Within ML-r²SCAN with HSE06 band edges, ZnO (000-1) covered by Ta2Ni (remark: this method failed a lab check) is found to have an n-type SBH of 0.09 eV.